At the ML-r2SCAN+rVV10 with HSE06 band edges level, a rhombohedral lanthanum aluminate (11-20)/tetragonal lanthanum oxyfluoride (100) stack shows a valence offset (film less substrate) of -0.12 eV.
At the ML-r2SCAN+rVV10 level, a dilute Ba solute in Sb in R-3m shows a heat of solution from its element of -1.12 eV.
According to ML-r2SCAN+rVV10 with HSE06 band edges, the zirconium carbide (100)/ML zirconium nitride chloride contact (remark: this method failed a lab check) has an electron barrier of 0.05 eV.
At the ML-r2SCAN level, Bi2Sb4Te9 in P-3m1 (remark: without LO-TO splitting) shows a highest zone-center phonon of 166 cm⁻¹.
At the ML-r2SCAN with HSE06 band edges level, Cl on O's site in Zn2Ti3O8 in P4332 (in the growth that favours it most) (remark: further charges may be stable) shows a formation energy with Fermi level in mid gap of -0.07 eV.
At the ML model of a dielectric-dependent hybrid+SOC level, the junction between β-Al1.25In0.25Ga0.5O3 and β-Al1.25Ga0.75O3, (010) orientation, at the in-plane lattice constant of β-Al1.25Ga0.75O3 (remark: this method failed a lab check) shows an electron barrier from the first layer into the second of 0.67 eV.
At the ML-r2SCAN level, amorphous Hf0.59Te0.28Ti0.13O2 (remark: a learned potential made the glass) shows a static dielectric constant of 18.6.
At the ML-HSE06 level, Sn2Zr3 in P4/mbm, #127 shows an estimated band gap of 0.00 eV.
According to ML-r2SCAN, AlTi3N in Pm-3m, #221 has a shear modulus of 59 GPa.
At the ML model of a dielectric-dependent hybrid+SOC level, the junction between β-Al0.75In0.5Ga0.75O3 and β-Al0.5Ga1.5O3, (010) orientation, at the in-plane lattice constant of β-AlIn0.25Ga0.75O3 (remark: this method failed a lab check) shows a hole barrier from the first layer into the second of -0.01 eV.
At the ML-r2SCAN level, PbSeO3 in P41 (remark: without LO-TO splitting) shows a highest zone-center phonon of 802 cm⁻¹.
According to ML-r2SCAN+rVV10 with HSE06 band edges, Be vacancy in Ba2BeIn2Se6 in C2/m (remark: further charges may be stable) has a transition level above valence band (0/-1) of 0.72 eV.